YNiGa₂Al₄ (space group P4/mmm, no. 123) by ML-DFT-r2SCAN -> energy of the lowest plasmon mode 15.5 eV
NAu₃Al₄ (space group P2/m, no. 10) by ML-DFT-r2SCAN -> energy of the lowest plasmon mode 14.8 eV
La₂CoGa₅ (space group Cmcm, no. 63) by ML-DFT-r2SCAN -> energy of the lowest plasmon mode 13.5 eV
Mn4AuSe8 (space group F-43m) by ML-DFT-r2SCAN -> energy of the lowest plasmon mode 19.2 eV
BaLaMg₄Pd₂ (space group R3̄m, no. 166) by ML-DFT-r2SCAN -> energy of the lowest plasmon mode 9.6 eV
Rh₅AuZn₆ (space group Immm, no. 71) by ML-DFT-r2SCAN -> energy of the lowest plasmon mode 17.4 eV
Ca₅Pt₂Ag (space group Amm2, no. 38) by ML-DFT-r2SCAN -> energy of the lowest plasmon mode 8.8 eV
WZrMg₂ (space group Pm3̄m, no. 221) by ML-DFT-r2SCAN -> energy of the lowest plasmon mode 15.0 eV
Mg₄ZrZn₈Ga₆Pd (space group P2₁, no. 4) by ML-DFT-r2SCAN -> energy of the lowest plasmon mode 13.5 eV
Ba4BiP (space group P4/mmm) by ML-r2SCAN+rVV10 -> energy of the lowest plasmon mode 7.0 eV
Zr₂Bi₃Ge (space group P4mm, no. 99) by ML-DFT-r2SCAN -> energy of the lowest plasmon mode 16.0 eV
ScSn₃ (space group I4/mcm, no. 140) by ML-DFT-r2SCAN -> energy of the lowest plasmon mode 14.3 eV